Ni4RhZn5 in P4/mmm | ML-r²SCAN | bulk elastic modulus: 176 GPa
Mg5CdO6 in C2/m, Al on Mg's site | ML-r2SCAN with HSE06 band edges (remark: further charges may be stable) | (+1/0) level relative to the valence band maximum: 4.57 eV